compound; method; remark; Young's modulus [GPa]
glassy GeO2-MgO-ZnO (molar ratio 51:25:24); ML-r²SCAN+rVV10; a learned potential made the glass; 87
glassy HfO2-WO3 (molar ratio 86:14); ML-r²SCAN+rVV10; a learned potential made the glass; 121
glassy S83As17; ML-r²SCAN+rVV10; a learned potential made the glass; 10.9
glassy CaO-GeO2-La2O3 (molar ratio 49.2:39.1:11.7); ML-r²SCAN+rVV10; a learned potential made the glass; 73
glassy Se75Ge15Sb10; ML-r²SCAN+rVV10; a learned potential made the glass; 14.5
melt-quenched amorphous Fe51Co23Ta21B5; ML-DFT (r2SCAN); "a learned potential made the glass; the modulus is about 15% above a fully relaxed glass's"; 157
amorphous Si71Al29 oxynitride with 15% N; ML-r²SCAN+rVV10; a learned potential made the glass; 104
glassy Te77Hf18Sb5; ML-r²SCAN+rVV10; a learned potential made the glass; 24.4
glassy WO3-MgO (molar ratio 54:46); ML-r²SCAN+rVV10; a learned potential made the glass; 60
glassy Se81Sn12Ge7; ML-r²SCAN+rVV10; a learned potential made the glass; 14.6
glassy B54N41C5 (3.236 g/cm3); ML-r²SCAN+rVV10; a learned potential made the glass; 615
glassy Si0.83Zr0.17O1.63N0.24; ML-r²SCAN+rVV10; a learned potential made the glass; 85
amorphous Fe67Co23P10; ML-DFT (r2SCAN); "a learned potential made the glass; the modulus is about 15% above a fully relaxed glass's"; 151
glassy C74H13Al13 (2.708 g/cm3); ML-r²SCAN+rVV10; a learned potential made the glass; 363
glassy Te49As37Se14; ML-r²SCAN+rVV10; a learned potential made the glass; 18.3
glassy S72Ga28; ML-r²SCAN+rVV10; a learned potential made the glass; 23.6